Rough figures, taken from calculations and perturbed at random.

The approximate r²SCAN functional places the segregation energy at the deepest site for Ga-doped hcp-Co at 750 K at about -0.1 eV.
Density functional theory with approximate r²SCAN puts the solute-vacancy binding energy (positive if they attract) for Ti-vacancy-assisted migration of Ti-site Si in hcp titanium at about -0.01 eV.
Our approximate r2SCAN+rVV10 with HSE06 band edges estimate of the hole barrier from the lower sheet into the upper for 1L-MoSeTe/1L-PtTeSe (remark: this method failed a lab check: barrier for holes) is -0.46 eV.
The short answer is that the approximate r²SCAN shift of the band offsets (Ge less Si0.25Ge0.75) for O as an interstitial at the interface of Ge on Si0.25Ge0.75(001) (0.79×10¹⁴ per cm²) (remark: the alloy is an ordered stand-in) is about -0.01 eV.
If you need the upper bound on the migration barrier (within the (1 0 0) plane) for Sb_i diffusion in θ-alumina (+5 charge state), approximate r²SCAN gives about 3.41 eV.
Using approximate LDA (Quantum ESPRESSO, on a learned potential's structure, mesh ang: 48), we find that the segregation energy per defect for a Σ = 5 (210) boundary in copper containing sulfur in interstitial void 1 is -1.16 eV.
The approximate HSE06 transition level below conduction band (+2/+1) for the complex formed by a Zr atom occupying an Al lattice site and a Zr atom occupying an Al lattice site in wurtzite aluminum nitride (P6_3mc) is about 1.9 eV.
The table lists the approximate HSE06 segregation energy (from the interior of Al0.5Ga0.5As) for the B-for-Al or B-for-Ga substitution at the heterointerface of Al0.5Ga0.5As on (001)-oriented GaAs (1.56 × 10¹⁴ atoms per square centimeter) as -0.02 eV.
Method: approximate r²SCAN; property: segregation energy per defect; structure: Cu Σ11(113) GB + B_i (site 1) + H_i (site 2); value: about -0.79 eV.
Q: What is the approximate HSE06 metastable transition level below conduction band (+4/+3) for the complex formed by a N atom occupying an O lattice site and a F atom occupying an O lattice site in β-gallium oxide (remark: F_O–N_O(+4) may not be converged)? A: 3.42 eV.
Question: For HfSi (001)/CaF2 (111) (remark: this method failed a lab check: work of separation), what is the work of separation in approximate r2SCAN+rVV10? Answer: 1.09 J/m².
For the complex formed by an O vacancy defect and an Al atom occupying a Ga lattice site in IGZO (P2/m, long-range-ordered alloy), the binding energy (positive if they attract) (between neutral defects) at the approximate HSE06 level of theory is about -0.34 eV.
Going by approximate r2SCAN with HSE06 band edges, the electron barrier for an Ir/AlN (10-10) stack (remark: this method failed its lab check) should be about 3.22 eV.
